Machine-learning estimates for possibly hypothetical materials (not calculations)

Task: estimate the ML-DD-RSH-CAM result for an Al interstitial (Al_i) in sodium aluminate [Ia-3d] (remark: further charges may be stable).
Answer: (+1/0) level relative to the valence band maximum 7.59 eV

Task: estimate the ML-DFT-r2SCAN result for Mg4RhZn3 [Pmmm].
Answer: shear modulus of elasticity 33.6 GPa

Q: What does ML-DFT-r2SCAN give for Al1 Cr4 Mn1 S8 [F-43m]?
A: The shear modulus of elasticity is 36.4 GPa.

Task: estimate the ML-DFT-r2SCAN result for a crystalline TiC gate electrode on amorphous HfSiO4, with 4.5 O/nm² at the interface (remark: a learned potential made the glass).
Answer: work of adhesion W_ad for rigid separation 2.59 J m⁻²

Task: estimate the ML-r2SCAN+rVV10 result for KMgF3 (100) grown on hexagonal Co (0001) (remark: this method failed a lab check).
Answer: work of separation W_sep 0.76 J m⁻²

Task: estimate the ML-DFT-HSE06 result for As3 B4 Sb1 [P-4m2].
Answer: estimated band gap 1.28 eV

Q: What does ML-r2SCAN+rVV10 give for Hf1 Li3 Sc3 Se8 [R-3m]?
A: The κ_L (avg., isotopically pure, 300 K, r2SCAN-BTE) is 2.19 W/m-K.

Task: estimate the ML-r2SCAN with HSE06's shift result for amorphous Al62Fe35B3 oxynitride with 35% N (remark: a learned potential made the glass; this method failed a lab check).
Answer: estimated band gap energy by the Tauc method 3.64 eV

Task: estimate the ML-r2SCAN+U result for Fe1 Mn1 O6 Sr1 Y1 [R3] (remark: without LO-TO splitting).
Answer: highest optical phonon frequency at Γ 702 cm-1

Task: estimate the ML-r2SCAN+rVV10 with HSE06 band edges result for the Re (0001)/zinc blende-type SiC (110) interface.
Answer: n-SBH 0.61 eV

Q: What does ML-DFT-r2SCAN give for O6 Pu1 Sr2 Ti1 [Fm-3m]?
A: The shear modulus of elasticity is 81 GPa.

Task: estimate the ML-r2SCAN+rVV10 result for a-Si20.1Ti16.4O44.4N19 (remark: a learned potential made the glass).
Answer: material density 3.18 g cm⁻³

Q: What does ML-DFT-r2SCAN give for Co2 Cu1 Ge2 [P-6m2]?
A: The average linear thermal expansivity at T = 300 K is 13.2 ppm/°C.

Task: estimate the ML-DFT-r2SCAN result for Hf3Rh5 on InAlP2(110).
Answer: energy per unit interface area 0.57 J m⁻²

Q: What does ML-DFT-r2SCAN give for the (010) facet of S2 Sc1 [P-1]?
A: The ionisation energy is 5.96 eV.

Task: estimate the ML-r2SCAN+rVV10 with HSE06 band edges result for the Cu (001)/Li2SiO3 (100) interface.
Answer: n-SBH 3.16 eV